ML estimates for real and hypothetical materials (not first-principles results):

We ran ML-HSEsol on Ga5B3As8 (P-4) and found that its static dielectric constant is 12.

We ran ML-r2SCAN+rVV10 on amorphous 72.6ZnO-22.1WO3-5.3In2O3 (mol%) (remark: a learned potential made the glass) and found that its density is 6.2 g/cm³.

We ran ML-HSE06 on a learned potential's paths on hydrogen diffusion via vacancies in Nd(HF)(YF4)2F (P21/m) (ion charge: 1, path: the easiest) and found that its migration barrier is 1.3 eV.

We ran ML-r²SCAN on LaCuSb2 (P4/nmm) and found that its formation energy is -0.8 eV per atom.

When tetragonal Ca4P2O (001)/hexagonal ZnO (0001)A is calculated with ML-r2SCAN+rVV10 with HSE06 band edges, the valence offset (film less substrate) is 2.1 eV.

We ran ML-r²SCAN on an ordered Ba0.2Ca0.8Ag(001) slab (P4/mmm) and found that its surface energy is 0.5 J/m².

We ran ML-r2SCAN+rVV10 on amorphous Si39As16Se45 (remark: a learned potential made the glass) and found that its formation energy is -0.2 eV/atom.

When C2/m In2Ge2O7(010) on P-43m Cu3TaSe4(110) is calculated with ML-r2SCAN+rVV10 (remark: this method failed a lab check), the work of separation is 0.9 J/m².

We ran ML-r2SCAN+rVV10 on P-3m1 La2O2Se(01-11) on Ibam Ba2ZnAs2(010) (remark: this method failed a lab check) and found that its work of separation is 0.6 J/m².

When a (213)-oriented surface of palladium iron selenide Pd4FeSe4 (I-42m) is calculated with ML-r²SCAN, the surface energy is 0.5 J/m².

When monolayer PdS2 on Tl(0001) is calculated with ML-r2SCAN+rVV10 with HSE06 band edges (remark: this method failed a lab check), the electron barrier is 0.4 eV.

We ran ML-r2SCAN with HSE06 band edges on the Li_{B} defect in Li5Ge2BO8 (P1) (remark: further charges may be stable) and found that its transition level above valence band (+1/0) is 1.3 eV.

We ran ML-r²SCAN on Sr10O(PO4)6 (P3) (remark: without LO-TO splitting) and found that its highest zone-center phonon is 1123 cm⁻¹.

When a (102)-oriented surface of Mn-Pd-Ag compound MnPd9Ag2 (P4/mmm) is calculated with ML-GGA-PBEsol, the surface energy is 1.7 J/m².

When Ba3ZnCu2IrRh3 (Immm) is calculated with ML-r²SCAN, the formation energy is -0.2 eV per atom.

When Sr3Sn2Ge(BO3)6 (P-1) is calculated with ML-r²SCAN, the estimated band gap is 4.7 eV.